Estimates for ideal, clean interfaces

MgCu2(110) on a Ni3Si(110) substrate by ML-r2SCAN+rVV10 → ideal work of separation 4.3 J/m^2
monoclinic Ga2O3(100) on a BiO2(11-1) substrate by ML-r2SCAN+rVV10 → ideal work of separation 0.59 J/m^2
Fm-3m YSb(100) on P213 OsSi(100) by ML-r2SCAN+rVV10 (remark: this method failed a lab check: work of separation) → ideal work of separation 2.28 J/m^2
Pnma LaRhO3(110) on Ibam SiS2(100) by ML-r2SCAN+rVV10 → ideal work of separation 0.72 J/m^2
Fm-3m Pt(100) on F-43m GaP(110) by ML-r2SCAN+rVV10 (remark: this method failed a lab check: work of separation) → ideal work of separation 3.67 J/m^2
NaO(10-10) on a RbSmO2(10-14) substrate by ML-r2SCAN+rVV10 → ideal work of separation 0.92 J/m^2
AlO2H(100) on a TeO3(11-20) substrate by ML-r2SCAN+rVV10 → ideal work of separation 1.98 J/m^2
Fm-3m Ir(100) on Fd-3m ZnCr2O4(100) by ML-r2SCAN+rVV10 (remark: this method failed a lab check: work of separation) → ideal work of separation 2.52 J/m^2
Ti3InN(100) on a LaSeF(10-10) substrate by ML-r2SCAN+rVV10 (remark: this method failed a lab check: work of separation) → ideal work of separation 0.82 J/m^2
Fm-3m Ir2P(110) on Fm-3m Pt(110) by ML-r2SCAN+rVV10 → ideal work of separation 4.42 J/m^2
Ti5Si3(10-10) on a TiAl(110) substrate by ML-r2SCAN+rVV10 → ideal work of separation 3.51 J/m^2
BaSnO3(110) on an orthorhombic SrZrO3(001) substrate by ML-r2SCAN+rVV10 → ideal work of separation 3.26 J/m^2